Estimates for ideal, clean interfaces

1. R-3m PdCoO2(01-12) on Fm-3m GeTe(110): ML-predicted r²SCAN+rVV10 (remark: this method failed a lab check: work of separation) separation work 1.14 J/m^2
2. hexagonal MoS2(0001)/TiO2(101) (P42/mnm) stack: ML-predicted r²SCAN+rVV10 separation work 0.34 J/m^2
3. F-43m ZnSe(110) on P21/m TiS3(10-1): ML-predicted r²SCAN+rVV10 separation work 0.27 J/m^2
4. La(001) deposited on Ta3N5(110): ML-predicted r²SCAN+rVV10 (remark: this method failed its lab check) ideal work of separation (W_sep) 2.14 J/m^2
5. cubic ZrN(100)/cubic In2O3(100) stack: ML-predicted r²SCAN+rVV10 (remark: this method failed a lab check: work of separation) separation work 2.01 J/m^2
6. hcp Tl(10-10)/hexagonal Dy(10-10) stack: ML-predicted r²SCAN+rVV10 separation work 2.17 J/m^2
7. cubic CoSi2(111)/L12 NbRh3(100) stack: ML-predicted r²SCAN+rVV10 separation work 4.39 J/m^2
8. Fm-3m LaMg3(110) on Fm-3m Au(110): ML-predicted r²SCAN+rVV10 separation work 3.34 J/m^2
9. Fm-3m NiSi2(110) on Pnma SrTa2O6(100): ML-predicted r²SCAN+rVV10 (remark: this method failed a lab check: work of separation) separation work 1.09 J/m^2
10. orthorhombic MgTi2O5(110)/orthorhombic AlGaN2(100) [wurtzite (11-20)] stack: ML-predicted r²SCAN+rVV10 separation work 2.2 J/m^2
11. P63/mmc Cd(10-10) on Pmn21 WTe2(001): ML-predicted r²SCAN+rVV10 separation work 0.47 J/m^2
12. tetragonal CoPt(101)/D03 LaMg3(111) stack: ML-predicted r²SCAN+rVV10 separation work 3.35 J/m^2
13. marcasite-type NiSb2(010)/orthorhombic Ba3P4(010) stack: ML-predicted r²SCAN+rVV10 (remark: this method failed a lab check: work of separation) separation work 0.87 J/m^2
14. cubic SrMg(100)/tetragonal TiH2(112) stack: ML-predicted r²SCAN+rVV10 separation work 1.62 J/m^2
15. bcc Na(110)/L10 MnPt(110) stack: ML-predicted r²SCAN+rVV10 separation work 1.6 J/m^2
16. CuAu(101) on Mo2C(101) (ζ-Fe2N structure): ML-predicted r²SCAN+rVV10 (remark: this method has passed no lab check, and failed one on pairs that react) ideal work of separation (W_sep) 2.91 J/m^2